Estimates for ideal, clean interfaces

ML-predicted r2SCAN+rVV10 gives TiW(100) [Fd-3m] [bcc (100)]/Nb4N5(100) [I4/m] a W_sep of 4.03 J/m^2.
ML-predicted r2SCAN+rVV10 gives I4/mcm Mo2B(211) on I4/mmm HfH2(101) a W_sep of 3.62 J/m^2.